# Learned estimates of DFT results

When a-BeSnO3 on a 4H-SiC substrate is calculated with ML-r²SCAN with hybrid band edges (remark: a learned potential made the glass; this method failed a lab check), the conduction band offset (CBO, barrier for electrons) is -1.2 eV.
When a-La0.9Ho0.1O1.5 on a GaN substrate is calculated with ML-r²SCAN with hybrid band edges (remark: a learned potential made the glass; this method failed a lab check; 4f levels left out), the conduction band offset (CBO, barrier for electrons) is 1.7 eV.
We ran ML-r²SCAN with hybrid band edges on amorphous Be2Er2O5 on 4H-SiC (remark: a learned potential made the glass; this method failed a lab check; 4f levels left out) and found that its conduction band offset (CBO, barrier for electrons) is 0.8 eV.
When a-GaPO4 on a Ge substrate is calculated with ML-r²SCAN with hybrid band edges (remark: a learned potential made the glass; this method failed a lab check), the conduction band offset (CBO, barrier for electrons) is 2.9 eV.
When a-Ba0.8Tb0.2O1.1 on a Si substrate is calculated with ML-r²SCAN with hybrid band edges (remark: a learned potential made the glass; this method failed a lab check; 4f levels left out), the conduction band offset (CBO, barrier for electrons) is 0.9 eV.
We ran ML-r²SCAN with hybrid band edges on a-Nb0.7Ru0.3O2.35 on a GaN substrate (remark: a learned potential made the glass; this method failed a lab check) and found that its conduction band offset (CBO, barrier for electrons) is 0.6 eV.
We ran ML-r²SCAN with hybrid band edges on amorphous B2Si2O7 on Si (remark: a learned potential made the glass; this method failed a lab check) and found that its conduction band offset (CBO, barrier for electrons) is 3.5 eV.
We ran ML-r²SCAN with hybrid band edges on a-Tm0.9Ho0.1O1.5 on a GaN substrate (remark: a learned potential made the glass; this method failed a lab check; 4f levels left out) and found that its conduction band offset (CBO, barrier for electrons) is 1.3 eV.
We ran ML-r²SCAN with hybrid band edges on a-Si0.8Nb0.2O1.9 on a MoTe2 monolayer substrate (remark: a learned potential made the glass; this method failed a lab check) and found that its conduction band offset (CBO, barrier for electrons) is 1.1 eV.
We ran ML-r²SCAN with hybrid band edges on a-SiO1.22N0.52 on a 3C-SiC substrate (remark: a learned potential made the glass; this method failed a lab check) and found that its conduction band offset (CBO, barrier for electrons) is 3.4 eV.
When a-In0.9Si0.1O1.55 on a GaN substrate is calculated with ML-r²SCAN with hybrid band edges (remark: a learned potential made the glass; this method failed a lab check), the conduction band offset (CBO, barrier for electrons) is -1.3 eV.
When a-Nb0.8Si0.2O1.6C0.4 on a GaN substrate is calculated with ML-r²SCAN with hybrid band edges (remark: a learned potential made the glass; this method failed a lab check), the conduction band offset (CBO, barrier for electrons) is 0.8 eV.